Approximate values: calculated results with some random noise added.

For the vacancy-Si pair (v$_{As}$–Si$_{Ga}$) in CuAu-type In$_{0.5}$Ga$_{0.5}$As (an ordered alloy), the (+/0) level relative to the valence band maximum expected from approximate DFT (r2SCAN) is about 0.3 eV.
With exchange and correlation described by approximate hybrid DFT (HSE06), the acceptor ionization energy (0/−) for a sulfur divacancy (v$_{S}$–v$_{S}$) in molybdenite (MoS$_2$) (P6$_3$/mmc) is 0.54 eV.
In approximate PBE0, the (5+/3+) level relative to the valence band maximum associated with the Si-C pair (Si$_{Al}$–C$_{O}$) in alpha-Al$_2$O$_3$ (remark: C_O–Si_Al(+5) has rearranged away from the named sites; C_O–Si_Al(+5) may not be converged; the host may rearrange around C_O–Si_Al(+5)) is about 2.07 eV.
At the approximate PBE0 level, the acceptor ionization energy (0/−) for Mg on Al's site next to a vacancy of O in α-Al2O3 (R-3c) is 5.5 eV.
We report the approximate hybrid DFT (HSE06) (5+/4+) level relative to the valence band maximum for the N-Ca pair (N$_{O}$–Ca$_{Al}$) in alpha-Al$_2$O$_3$ (R-3c) (remark: Ca_Al–N_O(+5) may not be converged; Ca_Al–N_O(+4) can rearrange into a lower defect; Ca_Al–N_O(+4) may not be converged; the host may rearrange around Ca_Al–N_O(+4)) as about 0.1 eV.
The entry for the Ti-Mg pair (Ti$_{Hf}$–Mg$_{Hf}$) in monoclinic HfO$_2$ records the approximate DFT (r2SCAN) (2−/3−) level relative to the valence band maximum as about 3.9 eV.
Density functional theory with approximate DFT (r2SCAN) puts the (7+/6+) level relative to the valence band maximum for the vacancy-N pair (v$_{O}$–N$_{O}$) in ferroelectric orthorhombic HfO$_2$ (remark: the host may rearrange around N_O–v_O(+7); N_O–v_O(+7) may not be converged; N_O–v_O(+6) may not be converged; a level of N_O–v_O may be missing) at -0.3 eV.
Our approximate hybrid DFT (HSE06) estimate of the acceptor ionization energy (0/−) for B vacancy in cubic BAs (F-43m) is 0.74 eV.
For reference, the approximate DFT (r2SCAN) (+/0) level relative to the valence band maximum for the Sn-O pair (Sn$_{C}$–O$_{C}$) in diamond (C) is 1.0 eV.
For a missing O atom (v$_{O}$) in α-quartz GeO$_2$ (P3$_1$21), approximate DFT (r2SCAN) gives the (2+/0) level relative to the valence band maximum as 1.75 eV.
As for the Zn-Be pair (Zn$_{Ga}$–Be$_{Ga}$) in β-Ga$_2$O$_3$ (C2/m), the acceptor ionization energy (0/−) with approximate PBE0 comes out at 1.80 eV.
The (3+/2+) level relative to the valence band maximum obtained with approximate DFT (r2SCAN) for Si on La's site next to Si on La's site in hexagonal La2O3 (P-3m1) is about -0.07 eV.
For Cd on Ga's site next to Cd on Ga's site in wurtzite GaN (P63mc), approximate hybrid DFT (HSE06) gives the (+/0) level relative to the valence band maximum as -0.48 eV.
The approximate DFT (r2SCAN) value of the (+/0) level relative to the valence band maximum for a Na dopant on a Ca site (Na$_{Ca}$) in cubic CaF$_2$ is 0.37 eV.
Note that the approximate DFT (r2SCAN) acceptor ionization energy (0/−) for the vacancy-Sn pair (v$_{Ga}$–Sn$_{Ga}$) in wurtzite GaN is 1.11 eV.
At the approximate DFT (r2SCAN) level, the acceptor ionization energy (0/−) for the N-Hf pair (N$_{O}$–Hf$_{Ge}$) in α-quartz GeO$_2$ is 2.44 eV.
